Estimated by a model fitted to DFT

Task: estimate the estimated hybrid DFT (HSE06) result for Au on Si's site next to interstitial Co in diamond cubic Si (Fd-3m) (remark: shallow levels aren't counted).
Answer: (0/−1) defect level above the top of the valence band 0.76 eV

Q: What does ML-predicted DFT (r2SCAN) give for Cr interstitial migration in HfO2 (P2_1/c) (monoclinic, q = +1)?
A: The migration barrier is 2.92 eV.

Task: estimate the ML-hybrid DFT (HSE06) result for Ga on O's site next to interstitial O in beta-Ga2O3 (C2/m).
Answer: binding energy E_b for Fermi level at the host's own trapped hole's level (energy cost of separating the pair) 0.79 eV

Task: estimate the surrogate hybrid DFT (HSE06) result for a defect pair of Ag on the Si site and a vacancy on the Si sublattice in 4H-SiC (remark: shallow levels aren't counted).
Answer: (−2/−3) defect level above the top of the valence band 2.45 eV